formula & symmetry & functional & imaginary part of the relative permittivity at 633 nm \\
\hline
Mn1 Ni2 Pt1 & I$\bar{4}$m2, No. 119 & ML-r2SCAN & 29.4 \\
Ag2 Au2 Hf1 In1 Y2 & Cc, No. 9 & ML-r2SCAN & 17.4 \\